A fitted model's guesses

| Crystal | Space group | Case | Functional | Remark | Result |
|---|---|---|---|---|---|
| YPO₄ | I4₁/amd, No. 141 | La substitutional on Y (LaY), in the growth that favours it most | ML-r2SCAN with HSE06 band edges | further charges may be stable | formation energy (E_F = E_g/2) 0.5 eV |
| thallium barium telluride Tl₂BaTe₂ | R3̄m, No. 166 | antisite Te on the Ba sublattice (TeBa), in the growth that favours it most | ML-r2SCAN with HSE06 band edges | further charges may be stable | formation energy (E_F = E_g/2) 0.9 eV |
| Ba₆TaNb₃PbO₁₈ | R3̄m, No. 166 | antisite Pb on the Nb sublattice (PbNb), in the growth that favours it most | ML-r2SCAN with HSE06 band edges | further charges may be stable | formation energy (E_F = E_g/2) 0.0 eV |
| stannite CuZn₂GaS₄ | - | Na substitutional on Ga (NaGa) | an ML model of the study of a defect (r2SCAN, against HSE06's band edges, with one trapped carrier's self-interaction removed) | further charges may be stable | mid-gap defect formation energy in the most favourable chemical-potential limit 1.6 eV |
| aluminum vanadium oxide AlVO₄ | P1̄, No. 2 | Mg substitutional on Al (Mg_Al), in the growth that favours it most | ML-r2SCAN with HSE06 band edges | further charges may be stable | formation energy (E_F = E_g/2) 0.7 eV |
| Y₄Mg₄TeSe₆S₃ | P1̄, No. 2 | N substitutional on Te (NTe), in the growth that favours it most | ML-r2SCAN+rVV10 with HSE06 band edges | further charges may be stable | formation energy (E_F = E_g/2) 1.7 eV |
| Pb5Zr4TiO15 | Cm | C on O's site, in the growth that favours it most | ML-r2SCAN with HSE06 band edges | further charges may be stable | formation energy (E_F = E_g/2) 4.4 eV |
| indium vanadium oxide InVO₄ | P2/c, No. 13 | Sn substitutional on In (Sn_In), in the growth that favours it most | ML-r2SCAN with HSE06 band edges | further charges may be stable | formation energy (E_F = E_g/2) -0.7 eV |